Estimated by a model fitted to DFT

Crystal & Symmetry & Case & Functional & Result \\
\hline
monoclinic ZrO2 & - & interstitial N atom in the first coordination shell of La substituting for Zr & ML-estimated HSE06 & binding energy evaluated at mid-gap 0.59 eV \\
4H-SiC & - & complex of substitutional Ga on the C site and an interstitial Fe atom at nearest-neighbour separation & ML-predicted HSE06 & energy lowering upon pairing, Ga_C(0) + Fe_i(+1) → Ga_C–Fe_i(+1) 1.09 eV \\
zinc-blende CdTe & - & Ta on the Cd sublattice directly beside Ga occupying one Cd site & ML-HSE06 & binding energy (positive if they attract) (Fermi level at the conduction band's bottom) -0.19 eV \\
baddeleyite-type HfO2 & - & P on the Hf sublattice paired with Sr substituting for Hf at nearest-neighbour distance & ML-predicted HSE06 & binding energy in the neutral charge state 4.25 eV \\
alpha-Al2O3 & R-3c & Li occupying one Al site and Hf occupying one Al site on neighbouring sites & surrogate HSE06 & binding energy (positive if they attract) (Hf_Al(+1) + Li_Al(+1) → Hf_Al–Li_Al(+2)) 0.08 eV \\
wurtzite GaN & - & nearest-neighbor pair of an extra, interstitial Li atom and Ge substituting for Ga & ML-HSE06 & complex binding energy, Ge_Ga(+1) + Li_i(+1) → Ge_Ga–Li_i(+2) -0.48 eV \\
rock-salt MgO & - & complex of a Ti atom occupying a Mg site and Zr replacing a Mg atom & ML-HSE06 & stabilization energy of the pair in Ti_Mg(+1) + Zr_Mg(+2) → Ti_Mg–Zr_Mg(+3) -0.72 eV \\
wurtzite BeO & - & Li on the Be sublattice directly beside Nb occupying one Be site & surrogate HSE06 & binding energy for Li_Be(-1) + Nb_Be(+1) → Li_Be–Nb_Be(0) 0.79 eV \\
rutile (O2Ti) & - & titanium-site niobium complexed with vanadium in an interstitial position & ML-predicted HSE06 hybrid DFT & binding energy (positive if they attract) (Nb_Ti(+1) + vanadium_i(0) → Nb_Ti–vanadium_i(+1)) 0.18 eV \\
c-In2O3 & - & Be_In substitutional defect in the first coordination shell of the P_In substitutional defect & ML-estimated HSE06 & binding energy associated with Be_In(+1) + P_In(+2) → Be_In–P_In(+3) 0.62 eV \\
cuprite Cu2O & - & In-on-Cu substitution in the first coordination shell of interstitial N & ML-HSE06 & binding energy (positive if they attract) (between neutral defects) 0.97 eV \\
cubic Sc2O3 & - & substitutional P on the O site and Ca occupying one Sc site on neighbouring sites & ML-estimated HSE06 & binding energy of the complex formed via Ca_Sc(-1) + P_O(+7) → Ca_Sc–P_O(+6) 2.34 eV \\
rhombohedral LaAlO3 & - & Mg substituting for La paired with Sn at an Al site & estimated HSE06 & neutral complex dissociation energy 4.9 eV \\
zinc-blende GaP & - & nearest-neighbour configuration of interstitial Cu and one Ge atom in place of a host Ga atom & ML-predicted HSE06 & binding energy with the Fermi level at mid-gap -0.32 eV \\
bulk 2H-WS2 & - & Ta on W's site next to Te on S's site & ML-predicted HSE06 & neutral-state association energy -0.05 eV \\
silicon & - & nearest-neighbor pair of interstitial Mn and In at a Si site & surrogate HSE06 & binding energy (positive if they attract) (In_Si(-1) + Mn_i(+1) → In_Si–Mn_i(0)) 0.71 eV \\